Estimates, from a fitted model

For each compound: ML-estimated Debye temperature θ_D [K]; ML-estimated formation enthalpy [eV/at.]; ML-estimated melting point [K]; ML-estimated shear modulus [GPa]; ML-estimated highest phonon frequency [cm⁻¹]
Re₀.₉₈Sb₀.₀₂ | 407 -0.04 3326 170 143
Pt₂CoAl | 322 -0.62 1658 90 264
Co₂Mo₃Si₃ | 549 -0.47 2026 130 481
Te₀.₅Ag₂O₀.₅ | 147 -0.22 1077 15 386
Mg₁₁CaBa₃Sb₁₀ | 250 -0.77 1389 24 262
Nb0.86Zr0.14 | 253 -0.04 2343 31 219
Na₂Rb | 107 0.01 379 1.7 142
Co₂MnBa₂As₂O₂ | 274 -1.41 1490 43 457
Sr₂CuTe₀.₄₁Cr₀.₅₉O₆ | 392 -2.23 1543 48 804
Lu₂Se₃ [Fddd, no. 70] | 219 -2.04 2013 30 203
Zr₄.₉₂Ti₀.₀₈Sn₄ | 315 -0.73 2071 67 269
Ti0.6Ta2.4Si | 366 -0.51 2656 120 422
GeB2W5 | 404 -0.20 2577 150 557
TbCu₄Au | 269 -0.32 1411 46 277
Sr₄TeIr₂ | 170 -0.64 1277 19 175
ZrO₁₂ | 269 -0.57 430 11 1472